Machine-learning estimates, not calculations

Within ML-HSE06, yttrium substituting for silicon next to a potassium interstitial in α-quartz SiO2 is found to have an association energy for Y_Si(+1) + K_i(+1) → Y_Si–K_i(+2) of 0.33 eV.

Within estimated HSE06, In on the Hf site next to La on the Hf site in monoclinic HfO2 is found to have an energy lowering upon pairing, In_Hf(+1) + La_Hf(0) → In_Hf–La_Hf(+1) of 1.25 eV.

Within ML-estimated HSE06, the nearest-neighbour configuration of Mg substituting for Ga and an interstitial Fe atom in wurtzite GaN (space group P63mc) is found to have a binding energy at E_F = the conduction band's bottom of 0.32 eV.

Within ML-estimated HSE06, Pd on Si's site next to interstitial C in silicon is found to have a binding energy of the neutral pair of 1.6 eV.